{"formula": "Zr8Ga7GeB24", "sg": "#63", "xc": "ML-DFT (r2SCAN)", "mean sound speed [km/s]": 5.07}
{"formula": "BaAsO3", "sg": "#1", "xc": "ML-DFT (r2SCAN)", "mean sound speed [km/s]": 2.09}
{"formula": "Ag4Sb4AuF3", "sg": "I4/mmm", "xc": "ML-DFT (r2SCAN)", "mean sound speed [km/s]": 1.41}
{"formula": "Sc6Si2AsSe3", "sg": "#12", "xc": "ML-DFT (r2SCAN)", "mean sound speed [km/s]": 4.00}
{"formula": "Nb3Pt", "sg": "#223", "xc": "ML-DFT (r2SCAN)", "mean sound speed [km/s]": 3.09}
{"formula": "HfNb6Mo2", "sg": "#12", "xc": "ML-DFT (r2SCAN)", "mean sound speed [km/s]": 2.28}
{"formula": "Sr4HfTa3N8", "sg": "R-3m", "xc": "ML-DFT (r2SCAN)", "mean sound speed [km/s]": 4.22}
{"formula": "Cu2Cr3SnS8", "sg": "#20", "xc": "ML-DFT (r2SCAN)", "mean sound speed [km/s]": 3.44}
{"formula": "Hf6Ge2Si", "sg": "#189", "xc": "ML-DFT (r2SCAN)", "mean sound speed [km/s]": 3.01}
{"formula": "Na2ZnGe2O6", "sg": "#9", "xc": "ML-DFT (r2SCAN)", "mean sound speed [km/s]": 2.89}
{"formula": "Ti3La2O", "sg": "#63", "xc": "ML-r²SCAN+rVV10", "mean sound speed [km/s]": 2.76}
{"formula": "ZnCaBiF6", "sg": "#121", "xc": "ML-r²SCAN+U", "mean sound speed [km/s]": 2.22}
{"formula": "Zr4PdH3", "sg": "#123", "xc": "ML-DFT (r2SCAN)", "mean sound speed [km/s]": 2.39}
{"formula": "V5P3N2", "sg": "P4/mnc", "xc": "ML-DFT (r2SCAN)", "mean sound speed [km/s]": 5.00}
{"formula": "ScZnRh4", "sg": "#216", "xc": "ML-DFT (r2SCAN)", "mean sound speed [km/s]": 3.02}
{"formula": "Ca2Zr2SnGeIr2", "sg": "P4/mmm", "xc": "ML-DFT (r2SCAN)", "mean sound speed [km/s]": 2.61}
{"formula": "Ca2Ir3Si", "sg": "#166", "xc": "ML-DFT (r2SCAN)", "mean sound speed [km/s]": 2.70}
{"formula": "SiGePdPt", "sg": "#156", "xc": "ML-DFT (r2SCAN)", "mean sound speed [km/s]": 2.56}
{"formula": "PtV2Se4S2", "sg": "#12", "xc": "ML-r²SCAN+rVV10", "mean sound speed [km/s]": 2.14}
{"formula": "Cr14H28Ag2O20", "sg": "#2", "xc": "ML-r²SCAN+rVV10", "mean sound speed [km/s]": 3.35}
{"formula": "Ba2AsTe", "sg": "#194", "xc": "ML-DFT (r2SCAN)", "mean sound speed [km/s]": 2.06}
{"formula": "LaNi3Au2", "sg": "#191", "xc": "ML-DFT (r2SCAN)", "mean sound speed [km/s]": 2.36}
{"formula": "BaHfSb", "sg": "P4/nmm", "xc": "ML-r²SCAN+rVV10", "mean sound speed [km/s]": 1.99}
{"formula": "NaB3As", "sg": "#164", "xc": "ML-DFT (r2SCAN)", "mean sound speed [km/s]": 4.09}
{"formula": "Tl2MnSb2S5", "sg": "#64", "xc": "ML-DFT (r2SCAN)", "mean sound speed [km/s]": 1.86}
{"formula": "Cu3Au2Pd", "sg": "Cmmm", "xc": "ML-DFT (r2SCAN)", "mean sound speed [km/s]": 2.01}
{"formula": "AcPtAl3", "sg": "#107", "xc": "ML-DFT (r2SCAN)", "mean sound speed [km/s]": 2.75}
{"formula": "FeNi3Si2", "sg": "#26", "xc": "ML-DFT (r2SCAN)", "mean sound speed [km/s]": 3.58}
{"formula": "MgOs3B4", "sg": "Cmcm", "xc": "ML-DFT (r2SCAN)", "mean sound speed [km/s]": 4.04}
{"formula": "Rb3BiTe3", "sg": "#198", "xc": "ML-r²SCAN+rVV10", "mean sound speed [km/s]": 1.36}
{"formula": "Ca3CuP3Ge2", "sg": "#189", "xc": "ML-DFT (r2SCAN)", "mean sound speed [km/s]": 3.56}
{"formula": "SrCaPt4Co2", "sg": "#217", "xc": "ML-DFT (r2SCAN)", "mean sound speed [km/s]": 2.24}